Rough figures, taken from calculations and perturbed at random

approximate HSE06 predicts that Hf at a site normally held by In immediately neighbouring a single Zn atom replacing Ga in InGaZnO4 [P2/m] (an ordered alloy) has a +1/0 thermodynamic level below the CBM of 2.86 eV.

approximate HSE06 predicts that a complex of substitutional magnesium on the hafnium sublattice and yttrium substituting for hafnium in monoclinic HfO2 (remark: the host may rearrange around Mg_Hf–Y_Hf(+1)) has a +1/0 level below the conduction band minimum of 5.32 eV.